Neural-network predictions for known or invented materials

[ML-r²SCAN+rVV10] PtBiSb in P213: predicted band gap = 0.00 eV
[ML-r²SCAN with HSE06 band edges] GaSb (100)–YPd3 interface (remark: this method failed a lab check): electron barrier = 0.32 eV